These calculated values have been blurred a little, so none is exact

## zircon (ZrSiO4), complex of Y in place of one Zr atom and a H_i interstitial
approximate HSE06 results
E_C − ε(0/-2): 1.3 eV

## monoclinic HfO2 in P21/c, Ti in place of one Hf atom
approximate HSE06 results
energy of the 0/-1 transition below the conduction band bottom: 2.36 eV